# Output of a DFT surrogate for materials that may not exist (not first-principles results)

compound	method	free energy of grain boundary segregation [eV]
tungsten containing dissolved lanthanum at 750 kelvin	ML-r2SCAN	-2.70
copper containing dissolved scandium at 750 kelvin	ML-r2SCAN	-0.79